Estimates from a network trained on simulations (not calculations).

With ML-DFT (r2SCAN), we obtain for Ni2PdAs in #74 a room-temperature resistivity of 20.2 micro-ohm cm.
Calculations on TaNbPt9C5 in #119 with ML-DFT (r2SCAN) yield a room-temperature resistivity of 45.8 micro-ohm cm.
With ML-DFT (r2SCAN), we obtain for TmCo2In in #46 a room-temperature resistivity of 68 micro-ohm cm.
With ML-DFT (r2SCAN), we obtain for Mn3TiSi4 in #11 a room-temperature resistivity of 63 micro-ohm cm.
With ML-DFT (r2SCAN), we obtain for Mn3Fe9C4 in P1 a room-temperature resistivity of 81 micro-ohm cm.
Calculations on BaLa3MgS2N2 in #62 with ML-DFT (r2SCAN) yield a room-temperature resistivity of 77 micro-ohm cm.
Calculations on Ga2Sn2Sb in #71 with ML-DFT (r2SCAN) yield a room-temperature resistivity of 16.5 micro-ohm cm.
Calculations on Ni6CuZn2 in C2/m with ML-PBEsol + SOC yield a room-temperature resistivity of 7.4 micro-ohm cm.
Calculations on bcc Cr with ML-DFT (r2SCAN) yield a room-temperature resistivity of 12.7 micro-ohm cm.
With ML-DFT (r2SCAN), we obtain for V3AuC in #221 a room-temperature resistivity of 63 micro-ohm cm.
Calculations on La3Ge in #221 with ML-DFT (r2SCAN) yield a room-temperature resistivity of 118 micro-ohm cm.
With ML-DFT (r2SCAN), we obtain for Mg2BeGaN in #174 a room-temperature resistivity of 13.8 micro-ohm cm.